Estimates from a network trained on simulations for possibly hypothetical materials (not calculations):

Formula & Functional & Remark & Unrelaxed work of separation [J/m^2] \\
\hline
RuY/amorphous hafnium silicate interface, with 2 interfacial O atoms per nm² & ML-r2SCAN & a learned potential made the glass & 2.4 \\